# Approximate values from a learned model for known or invented materials (not first-principles results)

Task: estimate the ML-DFT (r2SCAN) result for Sc6MnNi in Aea2.
Answer: resistivity times mean free path along worst axis 54 ×10⁻¹⁶ Ω m²